Estimates, from a fitted model

ML-estimated phonon thermal conductivity [W/(m K)]:
silver phosphide (Fm-3m, #225) | 0.9
BaBe2P2 (P-3m1) | 6.4
Ta0.7695Cr0.0405CoSb | 2.8
MgSi(NiSb)2 (F-43m, #216) | 3.8
Ba2Mg2As3 | 1.8
Eu2Ru3In2 | 3.1
Na5Sb3Ge | 0.64
K5AlS4 (Pbca, #61) | 0.8
ScPtIn | 3.9
Mg5Bi6Ga2 | 1.8
CrNiBi | 3.3
CaCo1.683Ni0.187As2 (I4/mmm, #139) | 4.2
Ta2Se5 (P21/c, #14) | 3.0
Cu2Ga0.29Ge0.71Se3 | 2.4
Ba5Al2Sb6 | 0.79
C8.46N0.54H7Se7 | 1.4